# ML estimates for known or invented materials (not simulated directly)

formula & symmetry & case & method & remark & result \\
\hline
junction between In0.0625Ga0.9375P0.9375Sb0.0625 and MgS (substrate: GaAs0.375P0.625(001)) & - & - & ML-HSE06 + SOC & this method failed a lab check & CBO (MgS relative to In0.0625Ga0.9375P0.9375Sb0.0625) 0.19 eV \\
glassy Al25Ga14Ge22S39 & - & - & ML-HSE06 & a learned potential made the glass & predicted gap without tail states 2.38 eV \\
V6RhAl2 & #189 & - & ML-r2SCAN & - & plasma frequency ω_p 2.20 eV \\
Ir3Pt2P2(113) surface & #12 & - & ML-RPBE & - & RPBE-calculated hydrogen adsorption energy ΔE_H* -0.40 eV \\
PdSn–InAlAs2(001) interface & - & - & ML-r2SCAN & - & energy per unit interface area 0.84 J/m^2 \\
Ruddlesden–Popper Ba3Zr2O7 & - & Ag replacing Ba & ML-DD-RSH-CAM & further charges may be stable & charge-state transition level (1+/0) referenced to the VBM 1.82 eV \\
Fe8Nb7PO32 & #8 & - & ML-r2SCANh & - & heat of formation -2.32 eV/atom \\
glassy Si0.48H0.38N0.14 (2.355 g/cm3) & - & - & ML-r2SCAN & a learned potential made the glass & low-frequency dielectric constant 11.4 \\
cubic diterbium trioxide & - & - & ML-r2SCAN & 4f levels left out & predicted E_gap 4.42 eV \\
1L GaS in contact with Al(100) & - & - & ML-r2SCAN+rVV10 & - & unrelaxed separation energy per unit area 0.27 J/m^2 \\
Y6Ho4O15 & #46 & 300 K & ML-r2SCAN & - & isotope-pure lattice thermal conductivity (LTC) 6.0 W/m-K \\
Mg2Ge & P422 & (110) surface & ML-r2SCAN & - & electron work function 3.41 eV \\
Ag(O) alloy at 550 K & - & - & ML-r2SCAN & - & intergranular segregation free energy -0.37 eV \\
Ba4Nb2O9 & #176 & Tm replacing Ba & ML-r2SCAN with HSE06 band edges & further charges may be stable; 4f levels left out & charge-state transition level (1+/0) referenced to the VBM 4.12 eV \\
TlSbTe2(01-12)/MoSe2(0001) interface & - & - & ML-r2SCAN+rVV10 with HSE06 band edges & - & VBO (TlSbTe2 relative to MoSe2) 0.68 eV \\
Sc2AuGa3 & #156 & - & ML-r2SCAN & - & plasma frequency ω_p 2.12 eV \\
1L ZrS3 in contact with Sb(01-12) & - & - & ML-r2SCAN+rVV10 with HSE06 band edges & this method failed a lab check & Schottky barrier to the conduction band 0.12 eV \\
Pb(111)–HfSiO4(101) (zircon structure) interface & - & - & ML-r2SCAN+rVV10 with HSE06 band edges & - & Schottky barrier to the conduction band 3.57 eV \\
LuAlSeS2 & #160 & Se vacancy & ML-DD-RSH-CAM & further charges may be stable & charge-state transition level (0/1-) referenced to the VBM 2.97 eV \\
Fm-3m Au(111) on P63/mcm Ti5Si3(10-10) & - & - & ML-r2SCAN+rVV10 & this method failed a lab check & work of interfacial separation 3.77 J/m^2 \\
Sb7AsH8O24 & P2 & - & ML-r2SCANh & without LO-TO splitting & highest optical phonon frequency at Γ 3323 cm^-1 \\
Y2Ru4N & P-3m1 & - & ML-r2SCAN & - & heat of formation -0.50 eV/atom \\
glassy Si0.67Al0.33OxNy (N/(N+O) = 0.15) & - & - & ML-r2SCAN & a learned potential made the glass & low-frequency dielectric constant 5.69 \\
melt-quenched amorphous B30Ta8W62 & - & - & ML-r2SCAN & a learned potential made the glass; the modulus is about 15% above a fully relaxed glass's & E-modulus 282 GPa \\